Estimated by a model fitted to DFT

ML-estimated HSE06 run on alpha-Al2O3, In replacing Al adjacent to Ta replacing Al (remark: shallow levels aren't counted) finished: transition level above valence band (+2/+1) = 4.62 eV
ML-estimated HSE06 run on cubic Y2O3 in Ia-3, Na on Y's site next to a vacancy of O (remark: shallow levels aren't counted) finished: transition level above valence band (0/-1) = 3.88 eV
ML-HSE06 run on ordered Hf0.5Zr0.5O2 in Pc, In replacing Zr adjacent to Sr replacing Hf, modeled as an ordered alloy (remark: shallow levels aren't counted) finished: transition level above valence band (0/-1) = 0.86 eV
estimated HSE06 run on alpha-quartz SiO2 in P3_221, Ga replacing Si adjacent to interstitial H (remark: shallow levels aren't counted) finished: transition level above valence band (+1/0) = 0.23 eV
ML-HSE06 run on 3C-SiC in F-43m, Pt on C's site next to a vacancy of Si (remark: shallow levels aren't counted) finished: transition level above valence band (+1/0) = 1.06 eV
ML-estimated HSE06 run on zircon-type ZrSiO4, Ga replacing Si adjacent to Te replacing O (remark: shallow levels aren't counted) finished: transition level above valence band (+3/+2) = 1.22 eV
surrogate HSE06 run on 2H-MoS2 in P63/mmc, P on Mo's site next to Sn on Mo's site (remark: shallow levels aren't counted) finished: transition level above valence band (-1/-2) = 0.78 eV
ML-estimated HSE06 run on GaAs, B replacing Ga adjacent to interstitial Cl (remark: shallow levels aren't counted) finished: transition level above valence band (+1/0) = 0.71 eV
ML-HSE06 run on monoclinic ZrO2 in P21/c, Nb on Zr's site next to W on Zr's site (remark: shallow levels aren't counted) finished: transition level above valence band (+2/+1) = 3.35 eV
surrogate HSE06 run on AlN, P replacing Al adjacent to interstitial Na (remark: shallow levels aren't counted) finished: transition level above valence band (+3/+1) = 3.07 eV
ML-predicted HSE06 run on monoclinic HfO2 in P21/c, Cu on Hf's site next to a vacancy of Hf (remark: shallow levels aren't counted) finished: transition level above valence band (0/-1) = 0.97 eV
ML-estimated HSE06 run on alpha-quartz GeO2 in P3121, Si on Ge's site next to Ti on Ge's site (remark: shallow levels aren't counted) finished: transition level above valence band (+1/0) = 0.42 eV